Q: What does ML-r2SCAN give for Tb3CuSiS7 (P63)?
A: The highest longitudinal piezoelectric charge constant d is 27.0 pC/N.

Task: estimate the ML-r2SCAN result for Cd2SnGeP4 (I-4).
Answer: highest longitudinal piezoelectric charge constant d 1.0 pC/N

Task: estimate the ML-r²SCAN+U and HSE06 result for SnCoAs2O7 (P1).
Answer: highest longitudinal piezoelectric charge constant d 8.7 pC/N

Task: estimate the ML-r2SCAN result for K15Na12Ag3Sb8P2 (Pca21).
Answer: highest longitudinal piezoelectric charge constant d 3.9 pC/N

Q: What does ML-r2SCAN give for SiAs2Se7 (P1)?
A: The highest longitudinal piezoelectric charge constant d is 10.1 pC/N.

Q: What does ML-r2SCAN give for LiB6Sn (Amm2)?
A: The highest longitudinal piezoelectric charge constant d is 1.9 pC/N.

Q: What does ML-r2SCAN give for Ag2CdSiS4 (Pmn21)?
A: The highest longitudinal piezoelectric charge constant d is 8.8 pC/N.

Task: estimate the ML-r²SCAN and HSE06 result for Gd2Sn2O7 (gadolinium stannate) (P41212).
Answer: highest longitudinal piezoelectric charge constant d 0.1 pC/N

Task: estimate the ML-r²SCAN+U and HSE06 result for FrCoO2 (I-42d).
Answer: highest longitudinal piezoelectric charge constant d 17.3 pC/N

Q: What does ML-r2SCAN give for RbNa8Ga3P6 (Pna21)?
A: The highest longitudinal piezoelectric charge constant d is 5.9 pC/N.

Task: estimate the ML-r²SCAN+rVV10 and r²SCAN result for Sr4BiPTe (I4mm).
Answer: highest longitudinal piezoelectric charge constant d 5.2 pC/N

Q: What does ML-r2SCAN give for BaPtTeO6 (P312)?
A: The highest longitudinal piezoelectric charge constant d is 3.5 pC/N.

Task: estimate the ML-r2SCAN result for kilchoanite (tricalcium disilicate).
Answer: highest longitudinal piezoelectric charge constant d 3.3 pC/N

Task: estimate the ML-r2SCAN result for Sr7NdY2V3O19 (C2221).
Answer: highest longitudinal piezoelectric charge constant d 2.4 pC/N

Task: estimate the ML-r²SCAN+rVV10 and r²SCAN result for Ba4OBr6 (Fmm2).
Answer: highest longitudinal piezoelectric charge constant d 10.9 pC/N

Task: estimate the ML-r2SCAN result for ZnIn2SnP4 (I-42m).
Answer: highest longitudinal piezoelectric charge constant d 0.1 pC/N

Q: What does ML-r2SCAN give for Zn2CdS3 (Fdd2)?
A: The highest longitudinal piezoelectric charge constant d is 3.1 pC/N.

Task: estimate the ML-r²SCAN+U and HSE06 result for RbCoO2 (I-42d).
Answer: highest longitudinal piezoelectric charge constant d 19.2 pC/N

Q: What does ML-r2SCAN give for CdIn2S4 (cadmium indium sulfide) (I-4)?
A: The highest longitudinal piezoelectric charge constant d is 7.9 pC/N.

Q: What does ML-r2SCAN give for NaTlBaO3 (Cc)?
A: The highest longitudinal piezoelectric charge constant d is 18.4 pC/N.

Task: estimate the ML-r²SCAN+rVV10 and HSE06 result for KGdSnS4 (P21).
Answer: highest longitudinal piezoelectric charge constant d 5.3 pC/N

Task: estimate the ML-r2SCAN result for Sm4Al4BiO13 (Pm).
Answer: highest longitudinal piezoelectric charge constant d 4.1 pC/N

Q: What does ML-r2SCAN give for GaBO3 (gallium borate) (R3m)?
A: The highest longitudinal piezoelectric charge constant d is 3.6 pC/N.

Task: estimate the ML-r²SCAN+rVV10 and r²SCAN result for Sr4SbPO (I4mm).
Answer: highest longitudinal piezoelectric charge constant d 8.6 pC/N

Task: estimate the ML-r2SCAN result for Li2Si3PbO8 (P21).
Answer: highest longitudinal piezoelectric charge constant d 4.8 pC/N

Q: What does ML-r2SCAN give for In2SbP (I-42d)?
A: The highest longitudinal piezoelectric charge constant d is 0.8 pC/N.

Task: estimate the ML-r2SCAN result for Sr2B2O5 (strontium pyroborate) (P1).
Answer: highest longitudinal piezoelectric charge constant d 7.0 pC/N

Q: What does ML-r2SCAN give for BiInTeO6 (P312)?
A: The highest longitudinal piezoelectric charge constant d is 4.6 pC/N.

Q: What does ML-r2SCAN give for Al4In6Sb5P5 (I-42d)?
A: The highest longitudinal piezoelectric charge constant d is 0.9 pC/N.

Q: What does ML-r2SCAN give for SrZn3ScGaO7 (I222)?
A: The highest longitudinal piezoelectric charge constant d is 7.9 pC/N.

Q: What does ML-r²SCAN+rVV10 and r²SCAN give for CdCrTeO6 (P-421m)?
A: The highest longitudinal piezoelectric charge constant d is 7.3 pC/N.

Q: What does ML-r2SCAN give for Cu2AlBSe4 (I-4)?
A: The highest longitudinal piezoelectric charge constant d is 0.9 pC/N.